Predictions of a model fitted to DFT for known or invented materials (not calculations).

With an ML model of a dielectric-dependent hybrid+SOC, we obtain for the β-Al0.5In0.5GaO3–β-Al0.25Ga1.75O3 heterointerface, pseudomorphic on β-AlIn0.25Ga0.75O3(001) (remark: this method failed a lab check) a conduction band step from the first layer to the second layer of 0.26 eV.
With an ML model of a dielectric-dependent hybrid+SOC, we obtain for the KTa0.5Nb0.5O3–BaTiO3 heterointerface, pseudomorphic on SrTiO3(001) (remark: this method failed a lab check) a conduction band step from the first layer to the second layer of 0.29 eV.
Calculations on the AgNbO3–Ba0.5Ca0.5Sn0.75Ge0.25O3 heterointerface, pseudomorphic on BaSnO3(001) with an ML model of a dielectric-dependent hybrid+SOC (remark: this method failed a lab check) yield a conduction band step from the first layer to the second layer of -0.10 eV.
With an ML model of a dielectric-dependent hybrid+SOC, we obtain for the K0.5Ag0.5TaO3–SrZr0.75Sn0.25O3 heterointerface, pseudomorphic on NdScO3(001) (remark: this method failed a lab check) a conduction band step from the first layer to the second layer of 2.13 eV.
Calculations on β-Al1.25In0.5Ga0.25O3/β-Al0.25In0.25Ga1.5O3 on β-Al1.25Ga0.75O3(−201) with an ML model of a dielectric-dependent hybrid+SOC (remark: this method failed a lab check) yield a conduction band step from the first layer to the second layer of -0.46 eV.
With an ML model of a dielectric-dependent hybrid+SOC, we obtain for the Ba0.5Pb0.5TiO3–Ba0.5Ca0.5Sn0.75Ge0.25O3 heterointerface, pseudomorphic on NaTa0.75Nb0.25O3(001) (remark: this method failed a lab check) a conduction band step from the first layer to the second layer of 0.01 eV.
With an ML model of a dielectric-dependent hybrid+SOC, we obtain for the β-In0.25Ga1.75O3–β-In0.5Ga1.5O3 heterointerface, pseudomorphic on β-Ga2O3(010) (remark: this method failed a lab check) a conduction band step from the first layer to the second layer of -0.27 eV.
Calculations on the Ba0.5Pb0.5TiO3–LaGa0.75Sc0.25O3 heterointerface, pseudomorphic on YInO3(001) with an ML model of a dielectric-dependent hybrid+SOC (remark: this method failed a lab check) yield a conduction band step from the first layer to the second layer of 2.82 eV.
With an ML model of a dielectric-dependent hybrid+SOC, we obtain for the Na0.5Ag0.5SbO3–Ba0.5Sr0.5Hf0.25Ti0.75O3 heterointerface, pseudomorphic on SrTiO3(001) (remark: this method failed a lab check) a conduction band step from the first layer to the second layer of 1.64 eV.
Calculations on the BaHf0.5Sn0.5O3–YSc0.5Lu0.5O3 heterointerface, pseudomorphic on BaZr0.25Ti0.75O3(001) with an ML model of a dielectric-dependent hybrid+SOC (remark: this method failed a lab check) yield a conduction band step from the first layer to the second layer of 0.66 eV.
With an ML model of a dielectric-dependent hybrid+SOC, we obtain for the NaNbO3–Ba0.5Ca0.5SnO3 heterointerface, pseudomorphic on SrHf0.25Ti0.75O3(001) (remark: this method failed a lab check) a conduction band step from the first layer to the second layer of 0.39 eV.
Calculations on the K0.5Ag0.5TaO3–NaSbO3 heterointerface, pseudomorphic on LaAlO3(001) with an ML model of a dielectric-dependent hybrid+SOC (remark: this method failed a lab check) yield a conduction band step from the first layer to the second layer of -0.70 eV.
Calculations on β-Al0.5In0.25Ga1.25O3/β-Al1.5Ga0.5O3 on β-Al0.5Ga1.5O3(−201) with an ML model of a dielectric-dependent hybrid+SOC (remark: this method failed a lab check) yield a conduction band step from the first layer to the second layer of 0.98 eV.
With an ML model of a dielectric-dependent hybrid+SOC, we obtain for the LaGa0.75Sc0.25O3–KNbO3 heterointerface, pseudomorphic on Ba0.5Sr0.5TiO3(001) (remark: this method failed a lab check) a conduction band step from the first layer to the second layer of -3.47 eV.
With an ML model of a dielectric-dependent hybrid+SOC, we obtain for β-Al0.5Ga1.5O3/β-Al1.25Ga0.75O3 on β-Ga2O3(001) (remark: this method failed a lab check) a conduction band step from the first layer to the second layer of 0.72 eV.
Calculations on the β-Al0.75In0.25GaO3–β-Al1.5Ga0.5O3 heterointerface, pseudomorphic on β-Ga2O3(−201) with an ML model of a dielectric-dependent hybrid+SOC (remark: this method failed a lab check) yield a conduction band step from the first layer to the second layer of 0.67 eV.
Calculations on the β-Ga2O3–β-Al0.25Ga1.75O3 heterointerface, pseudomorphic on β-AlIn0.5Ga0.5O3(010) with an ML model of a dielectric-dependent hybrid+SOC (remark: this method failed a lab check) yield a conduction band step from the first layer to the second layer of 0.23 eV.
Calculations on the PbSnO3–BiScO3 heterointerface, pseudomorphic on LaInO3(001) with an ML model of a dielectric-dependent hybrid+SOC (remark: this method failed a lab check) yield a conduction band step from the first layer to the second layer of 0.56 eV.
Calculations on the La0.5Bi0.5Ga0.75Sc0.25O3–CaZrO3 heterointerface, pseudomorphic on PbSn0.75Ti0.25O3(001) with an ML model of a dielectric-dependent hybrid+SOC (remark: this method failed a lab check) yield a conduction band step from the first layer to the second layer of 1.11 eV.
With an ML model of a dielectric-dependent hybrid+SOC, we obtain for LaGaO3/Sr0.5Pb0.5HfO3 on KTaO3(001) (remark: this method failed a lab check) a conduction band step from the first layer to the second layer of -0.88 eV.
Calculations on the Sr0.5Ca0.5SnO3–Sr0.5Pb0.5Sn0.5Ti0.5O3 heterointerface, pseudomorphic on KNbO3(001) with an ML model of a dielectric-dependent hybrid+SOC (remark: this method failed a lab check) yield a conduction band step from the first layer to the second layer of 0.62 eV.
With an ML model of a dielectric-dependent hybrid+SOC, we obtain for the BiScO3–LaGa0.5In0.5O3 heterointerface, pseudomorphic on KSbO3(001) (remark: this method failed a lab check) a conduction band step from the first layer to the second layer of 0.87 eV.
Calculations on CaZr0.75Ti0.25O3/NaSbO3 on LaAl0.75In0.25O3(001) with an ML model of a dielectric-dependent hybrid+SOC (remark: this method failed a lab check) yield a conduction band step from the first layer to the second layer of -2.20 eV.
Calculations on the LaInO3–K0.5Ag0.5NbO3 heterointerface, pseudomorphic on GdScO3(001) with an ML model of a dielectric-dependent hybrid+SOC (remark: this method failed a lab check) yield a conduction band step from the first layer to the second layer of -2.14 eV.
With an ML model of a dielectric-dependent hybrid+SOC, we obtain for the β-Al0.25In0.25Ga1.5O3–β-Al1.5In0.25Ga0.25O3 heterointerface, pseudomorphic on β-Al0.25Ga1.75O3(010) (remark: this method failed a lab check) a conduction band step from the first layer to the second layer of 0.99 eV.
Calculations on β-AlIn0.5Ga0.5O3/β-Al1.5In0.5O3 on β-In0.25Ga1.75O3(010) with an ML model of a dielectric-dependent hybrid+SOC (remark: this method failed a lab check) yield a conduction band step from the first layer to the second layer of 0.75 eV.
Calculations on the β-Al0.25Ga1.75O3–β-Al0.75In0.5Ga0.75O3 heterointerface, pseudomorphic on β-Al0.5Ga1.5O3(010) with an ML model of a dielectric-dependent hybrid+SOC (remark: this method failed a lab check) yield a conduction band step from the first layer to the second layer of -0.36 eV.
With an ML model of a dielectric-dependent hybrid+SOC, we obtain for the Na0.5Ag0.5Ta0.5Nb0.5O3–PbZr0.25Ge0.75O3 heterointerface, pseudomorphic on BiAlO3(001) (remark: this method failed a lab check) a conduction band step from the first layer to the second layer of 0.60 eV.
With an ML model of a dielectric-dependent hybrid+SOC, we obtain for the β-Al0.5In0.25Ga1.25O3–β-Al0.5Ga1.5O3 heterointerface, pseudomorphic on β-Al1.25Ga0.75O3(010) (remark: this method failed a lab check) a conduction band step from the first layer to the second layer of 0.34 eV.
With an ML model of a dielectric-dependent hybrid+SOC, we obtain for BaHf0.75Ti0.25O3/YInO3 on BaSn0.5Ti0.5O3(001) (remark: this method failed a lab check) a conduction band step from the first layer to the second layer of 0.46 eV.
With an ML model of a dielectric-dependent hybrid+SOC, we obtain for BiGaO3/CaTiO3 on LaAlO3(001) (remark: this method failed a lab check) a conduction band step from the first layer to the second layer of -0.45 eV.
Calculations on the La0.5Y0.5ScO3–LaAlO3 heterointerface, pseudomorphic on K0.5Na0.5NbO3(001) with an ML model of a dielectric-dependent hybrid+SOC (remark: this method failed a lab check) yield a conduction band step from the first layer to the second layer of -0.93 eV.